# Learned estimates of DFT results for known or invented materials (not calculations)

Within ML-r²SCAN, glassy Nb₅₇B₂₂Co₂₁ (remark: a learned potential made the glass) is found to have a dens. of 8.1 g/cc.
Within ML-r2SCAN+rVV10, amorphous Si46Y29Al25 oxynitride with 43% N (remark: a learned potential made the glass) is found to have a dens. of 3.7 g/cc.